Output of a DFT surrogate for known or invented materials

1. cubic MgZrF6: ML-DFT-r2SCAN (remark: without LO-TO splitting) highest Γ-point phonon frequency 646 cm⁻¹
2. Rb2Gd3O8(MoO3)2 (space group P-1): ML-r2SCAN+U heat of formation -2.6 eV/atom
3. PbTiO3/KTaxSb1−xO3 (x = 0.75) interface, (001) orientation, at the in-plane lattice constant of SrTiO3: an ML model of a dielectric-dependent hybrid+SOC (remark: this method failed a lab check) valence band offset (PbTiO3 relative to KTa0.75Sb0.25O3) 1.6 eV
4. Ba3BeSn2As4 (space group P-1): ML-DFT-HSE06 estimated Eg 0.7 eV